These calculated values have been blurred a little, so none is exact.

We consider crystalline WYC2 on top of HfO2, interfacial oxygen 4.5 nm⁻² (remark: a learned potential made the glass), for which the approximate DFT (r2SCAN) unrelaxed W_sep is about 3.42 J/m2.
Our approximate hybrid DFT (HSE06) estimate of the binding energy for neutral pair from neutral constituents (positive = bound) for the Cu–Al complex (Cu_i–Al_Si) in quartz (silica) (P3221) is about 6.38 eV.
Question: For Pb replacing Ge or Si at the interface between Ge and the Si(110) substrate (1.59×10¹⁴ per cm²), what is the change in band offsets (germanium relative to silicon) in approximate hybrid DFT (HSE06)? Answer: -0.03 eV.
At the approximate HSE06 + SOC level, the segregation energy ΔE_seg vs. bulk for the Sn-for-Ge substitution at plane 5, site 8 (1 Ge + 3 Si coordination) in wide sample 2 of the a-Ti0.50(Si,Ge)0.50-on-Si0.5Ge0.5 contact is -0.02 eV.
The approximate PBE0 data give the (3+/1-) defect level above the top of the valence band for the N–In complex (N_O–In_Sn) in tetragonal rutile tin dioxide as about 1.92 eV.
Approximate hybrid DFT (HSE06) predicts the binding energy for neutral pair from neutral constituents (positive = bound) for the H–Sc complex (H_i–Sc_Al) in AlN (aluminum nitride) to be about 0.2 eV.
Q: What is the approximate DFT (r2SCAN) E_m (3D, upper bound) for migration of the Sr_Ti–Vac_Ti pair in anatase titanium dioxide (I41/amd, charge state -6) (remark: The guest and the vacancy have formal charges of one sign, so they may repel, and be kept together only by the definition)? A: 2.10 eV.
Our approximate r²SCAN (VASP, unrelaxed) estimate of the segregation energy ΔE_seg vs. bulk for P at void site 1 (neighbors: 1 Ti, 3 Ge, 3 Si) in the film of an a-Ti0.50(Si,Ge)0.50/Si0.5Ge0.5 contact (wide sample 3) is about 1.90 eV.
For the (1+/1-) defect level below the bottom of the conduction band of C on O's site next to Sc on Hf's site in HfZrO4 (Pc, an ordered alloy), approximate hybrid DFT (HSE06) yields 2.25 eV.
Approximate r²SCAN with hybrid band edges predicts the ΔE_v (barrier for holes) for the LaN0.39O0.91–GaAs interface (remark: a learned potential made the glass; this method failed its lab check) to be 0.1 eV.
Modelling B on Si's site next to Ge on Si's site in 4H-SiC (P63mc) with approximate hybrid DFT (HSE06), one finds that the binding energy for B_Si^{0} + Ge_Si^{0} → (B_Si-Ge_Si)^{0} (positive = bound) is 0.02 eV.
Within approximate dielectric-dependent hybrid + SOC, the conduction band offset of AgNbO3 with respect to Ba0.5Pb0.5TiO3 for the Pb0.5Ba0.5TiO3/AgNbO3 heterojunction, coherently strained to (001)-oriented AgNbO3 (remark: this method failed a lab check: barrier for electrons) comes to -0.4 eV.
Going by approximate hybrid DFT (HSE06), the ΔE_seg (bulk Ge → interface) for N replacing Ge or Si at the interface between Ge and the Si(001) substrate (1.69×10¹⁴ per cm²) (remark: another sort of site lies lower) should be -0.49 eV.
With approximate DFT (r2SCAN), the minimum computed energy of the pair at 4.56 Å relative to the pair at its shortest separation (total charge -2) for the Sc–La complex (Sc_Zr–La_Zr) in m-zirconia is 0.02 eV.
For AlN on (0001) GaN with C substitution for N at the interface (2.85×10¹⁴ per cm²), the ΔE_seg (GaN bulk → interface) at the approximate hybrid DFT (HSE06) level of theory is about -0.07 eV.
For the binding energy for neutral pair from neutral constituents (positive = bound) of the Cu–Al complex (Cu_i–Al_Hf) in m-hafnium oxide, approximate hybrid DFT (HSE06) yields about 5.55 eV.
